All values below are estimates from a machine-learned model of what the named method would give, not calculations or measurements. Some random noise has been added.

The short answer is that the ML-HSE06 hybrid DFT binding energy of the complex (neutral defects, energy released on pairing) for a defect pair of silver at an interstitial site and an oxygen vacancy (Ag(i)–V(O)) in rutile tin(IV) oxide (P4_2/mnm, tetragonal) is 2.1 eV.
We report the ML-r²SCAN+rVV10 relaxed separation work (lower of the values for leaving the impurity on the film or on the substrate) for an overlayer of La (001) on YF₃ (010) (β-YF3 type) with 1.2e15 atoms/cm² of C at the buried interface (remark: this method failed a lab check: a work of adhesion's change between two substrates) as 0.7 J/m².
In the ML-r²SCAN+rVV10 description of a film of Cu (111) on Pd₂Si (0001) (Fe2P type) with a sheet density of 8.3e14 Cl atoms per cm² at the interface (remark: this method has passed no lab check, and failed one on pairs that react), the relaxed work of separation is 0.8 J/m².
Based on ML-r2SCAN meta-GGA, the interfacial dopant segregation energy for the Ag_i defect at an interface site in the Rh/Si (001) stack (remark: an idealized interface) is estimated at about -1.9 eV.
The table lists the ML-r2SCAN meta-GGA separation energy per unit area (after relaxation, impurity kept on the side that minimizes the energy) for the Bi (0001)/ZnO (101̄0) (wurtzite type) junction incorporating 6.0e14 atoms/cm² of Ti (remark: not checked against measurements) as about 1.4 J/m².
The relaxed interfacial work of separation for the TiN (001)/TiB (210) (FeB type) stack with 0.39 ML of Cl between the layers (remark: this method has passed no lab check, and failed one on pairs that react), according to ML-r²SCAN+rVV10, is 0.94 J/m².
The ML-r2SCAN meta-GGA functional places the interface segregation energy for Al at a site normally held by Si at the plane of contact between LaSn₃ (relaxed from COD 5910073) and Si (001) (remark: an idealized interface) at -1.1 eV.
Note that the ML-r2SCAN meta-GGA interfacial segregation energy (energy at the preferred interface site, taking the semiconductor interior as zero) for ScGa₃ on Si (110) with an extra vanadium atom between lattice sites at the interface (remark: an idealized interface) is -2.0 eV.
Based on ML-r2SCAN meta-GGA, the bulk-to-interface transfer energy (dopant energy at the best interface site minus that in the semiconductor) for Cr at an interstitial site at the junction of LaIr₅ and Si (111) (remark: an idealized interface) is estimated at -1.3 eV.
ML-HSE06 hybrid DFT | a vacant site bordered by one B and three Be in substitutional positions in Si | overall cluster binding energy (all species neutral, positive when more stable than the fully separated parts) | 5.5 eV
The ML-HSE06 hybrid DFT prediction for the pairing energy (energy released on pairing) for neutral defects of N on Ge's site next to interstitial Cu in diamond-cubic Ge (Fd-3m) is about 1.47 eV.
Evaluating the Eb for neutral pair from neutral constituents (positive = bound) for O-site As neighboring a S interstitial defect (As_O–S_i) in cubic Y2O3 with ML-HSE06 hybrid DFT gives 1.7 eV.
Q: What is the ML-r2SCAN meta-GGA work of separation after relaxation for the NiAl (110)/WB (112) (α-MoB type) stack with 4.3e14 C atoms per square centimetre between the layers (remark: not checked against measurements)? A: 2.3 J/m².
For the Cu_{Sc}-Zn_{i} complex in cubic scandia, ML-HSE06 hybrid DFT gives the Eb (positive means attraction) for neutral pair from neutral constituents as about 6.5 eV.
Next is the TiSi₂/Ge (001) heterointerface hosting an interstitial Mn atom (remark: an idealized interface), where ML-r2SCAN meta-GGA puts the interface segregation energy at -2.6 eV.
The ML-r2SCAN meta-GGA prediction for the interfacial work of separation (both surfaces relaxed, impurity retained by the one that binds it more strongly) of Ta (110) bonded to HfO₂ (001) (tetragonal zirconia structure) with 1.0e15 H atoms per square centimetre in between (remark: not checked against measurements) is 0.7 J/m².
Here the E_bind (neutral defects, positive = bound) for a substitutional Bi impurity at the O site adjacent to interstitial O (Bi_{O}–O_{i}) in cuprous oxide (Pn-3m) is given by ML-HSE06 hybrid DFT as 0.53 eV.
The short answer is that the ML-r2SCAN meta-GGA work of separation (relaxed, with the impurity staying on whichever surface gives the lower energy) for NiAl (110) on NiSi (111) (MnP type) with 7.0e14 atoms/cm² of F between them (remark: not checked against measurements) is about 1.2 J/m².
